These calculated values have been blurred a little, so none is exact

## HfO2 (Pca21), Si on the Hf sublattice directly beside the Al_Hf substitutional defect
approximate HSE06 results
position of the 0/-1 level above the VBM: 0.64 eV

## theta-Al2O3 (C2/m), interstitial H next to interstitial H
approximate HSE06 results
transition level above valence band (0/-2): 4.89 eV

## 3C-SiC, Al substituting for Si and Al occupying one Si site on neighbouring sites
approximate HSE06 results
binding energy (attraction positive) for Al_Si(-1) + Al_Si(-1) → Al_Si–Al_Si(-2): -0.49 eV

## wurtzite GaN (P63mc), beryllium substituting for gallium beside arsenic on the nitrogen site
approximate HSE06 results
remark: As_N–Be_Ga(+4) can rearrange into a lower defect; As_N–Be_Ga(+4) has rearranged away from the named sites; As_N–Be_Ga(+4) may not be converged; As_N–Be_Ga can rearrange into a lower defect
E(+4/+2) − E_VBM: -0.12 eV

## HfZrO4 (Pc), complex of nitrogen replacing an oxygen atom and a W_Hf substitution, an ordered alloy
approximate HSE06 results
remark: the host may rearrange around N_O–W_Hf(+7); N_O–W_Hf(+7) may not be converged; N_O–W_Hf(+5) may not be converged; a level of N_O–W_Hf may be missing
location of ε(+7/+5) above the valence band edge: 0.77 eV